Surrogate-model predictions

[surrogate r2SCAN+rVV10] film of Li₂AgSb(110) on Ag₂O(110): work per unit area to separate the interface into two free surfaces = 2.02 J/m^2
[surrogate r2SCAN+rVV10] Fm-3m Mg2Sn(111) on Fddd RuAl2(001): work per unit area to separate the interface into two free surfaces = 1.56 J/m^2